Estimates, from a fitted model

# ML-estimated linear thermal expansion coefficient [10⁻⁶/K]
TlHf2C: 8.1
Tb5ErTi2O13: 8.7
Bi7AsO13: 13.8
Ce0.85W0.15O2: 10.1
Sm3Na9CsBr19: 35.0
Sm0.01Yb0.99: 26.1
Fe2Si0.1463Ge0.0127Sb0.721: 15.1
MnMg2HoH9: 16.5
Mn0.194Co0.776Mg0.02Ca0.01SiO3: 8.1
Ti0.46S0.54: 12.6
ScYO2S: 8.6
ScHO1.6S0.4: 12.1
Ni2TaSe2: 12.9
CaTi3.4Fe0.6Cu3O12 [Im-3]: 9.4
Al2.01SiO4.43F1.78H0.22: 7.5
AlN3O4: 21.9
Sn3Ho4O12: 8.6
In3GdCa4P2O13: 9.9
Pt0.34Zn0.66O: 7.5
In6Al4Ba6SiSe19: 13.5
Co0.42Ni1.58C: 11.3
AgZnCe: 15.7
CsBaI2.8F0.2: 39.7
Ni2FeH6: 17.3
TaRuO4: 4.2
Ga2Nb5C3: 8.1
Al2BiH9: 21.3
In2Se0.04S2.96: 12.3
GeRu5 [P-3m1, #164]: 8.2
BiZr2S: 10.6
Zn2Te: 16.5
Ge6B2Mo13: 8.4